Estimates from a network trained on simulations for real and hypothetical materials (not calculations)

[ML-RPBE] Mn6Nb2Se3S9 [C2], (20-1) surface: ΔE_CO* (RPBE) = -0.49 eV
[ML-r2SCAN+rVV10] a-ZnO-TeO₂-In₂O₃ (23.3 mol% TeO₂ and 11.1 mol% In₂O₃, balance ZnO) (remark: a learned potential made the glass): dens. = 5.90 g cm⁻³